Compound & Symmetry & Theory & m$_h$ (∥ ab) [mₑ] \\
\hline
rhombohedral Sb$_3$FeTi$_4$O$_{14}$ & R$\bar{3}$m, no. 166 & ML-r²SCAN+U & 1.6 \\
Ba3SrRuO6 & R-3c & ML-DFT (r2SCAN) & 6 \\
Fe2SeTe2 & P-3m1 & ML-r²SCAN+rVV10 & 0.9 \\
tetragonal ordered Cd$_{0.5}$Zn$_{0.5}$P$_2$ & P4$_1$, no. 76 & ML-r²SCAN+rVV10 & 1.0 \\
rhombohedral potassium sodium tin bromide (K$_3$Na$_3$SnBr$_8$) & R$\bar{3}$m, no. 166 & ML-r²SCAN+rVV10 & 5 \\
tetragonal gold chromium iodide (AuCrI$_4$) & I4/mcm, no. 140 & ML-r²SCAN+U & 1.3 \\
tetragonal Na$_3$YTaInCl$_{12}$ & I$\bar{4}$m2, no. 119 & ML-r²SCAN+rVV10 & 3.1 \\
Ti3Zn2CrSbO11 & P42nm & ML-r²SCAN+U & 5 \\